{"compound": "FePdAgGa", "space_group": "F-43m", "method": "ML-r2SCAN", "plasma frequency ωp [eV]": 6.00}
{"compound": "CuS(0001) [P63/mmc]/GaSe(0001) [P-6m2] junction", "method": "ML-r2SCAN+rVV10", "remark": "this method failed a lab check", "work of separation [J/m²]": 0.48}
{"compound": "C", "space_group": "P63/mmc", "system": "single sulfur impurity atom", "method": "ML-r2SCAN+rVV10", "ΔH_sol (elemental solute reference) [eV]": 4.54}
{"compound": "GdAlO3(001) [Pnma]/Cr2AlC(0001) [P63/mmc] junction", "method": "ML-r2SCAN+rVV10", "remark": "this method failed a lab check", "work of separation [J/m²]": 2.73}